Values estimated by a neural network for known or invented materials (not simulated directly):

formula  space group  case  theory  remark  result
Ru (0001) on scheelite-structured SrMoO₄ (112)  -  -  ML-r2SCAN+rVV10  this method failed a lab check  reversible work per unit area to separate the interface into two free surfaces 1.00 J/m^2
germanium diiodide (GeI₂)  P-3m1  (10-11) surface plane, from the bulk band edges  ML-r2SCAN+rVV10  -  VBM depth below vacuum 6.01 eV
CdNiSe2  I-42d  -  ML-r2SCAN and r2SCAN+rVV10  -  static ε_r 12.1
NaPd(SO₄)₂  C2/m  -  ML-DFT (r2SCAN)  -  effective mass of holes 4.4 m_0